Estimates for ideal, clean interfaces

formula; method; remark; interface separation energy [J/m^2]
LiZn(100)/BaAgP(101̄0); ML-r2SCAN+rVV10; this method failed a lab check: work of separation; 1.16
Ge(100)/LaOS(201); ML-r2SCAN+rVV10; -; 1.64
Fd-3m ZrW2(111) on Fm-3m Ag(100); ML-r2SCAN+rVV10; -; 3.18
TmAu(110)/YSb(100); ML-r2SCAN+rVV10; -; 1.39